Formula; Theory; Remark; Electron barrier [eV]
film of a-SiO1.22N0.52 on GaN; ML-r2SCAN with hybrid band edges; "a learned potential made the glass; this method failed a lab check"; 3.37
film of a-Y0.7Mg0.3O1.35 on MoS2 monolayer; ML-r2SCAN with hybrid band edges; "a learned potential made the glass; this method failed a lab check"; 3.41
film of a-Hf0.7In0.3O1.5 on GaN; ML-r2SCAN with hybrid band edges; "a learned potential made the glass; this method failed a lab check"; 0.38
film of a-Ta0.9Be0.1O2.35 on GaN; ML-r2SCAN with hybrid band edges; "a learned potential made the glass; this method failed a lab check"; 1.28
amorphous BScO3 on 4H-SiC; ML-r2SCAN with hybrid band edges; "a learned potential made the glass; this method failed a lab check"; 1.57
film of a-Si0.8Ge0.2S1.71N0.19 on 3C-SiC; ML-r2SCAN with hybrid band edges; "a learned potential made the glass; this method failed a lab check"; 2.17
film of a-La0.9Be0.1O1.24N0.14 on GaN; ML-r2SCAN with hybrid band edges; "a learned potential made the glass; this method failed a lab check"; 1.26
film of a-YO1.29N0.14 on InGaAs2; ML-r2SCAN with hybrid band edges; "a learned potential made the glass; this method failed a lab check"; 2.30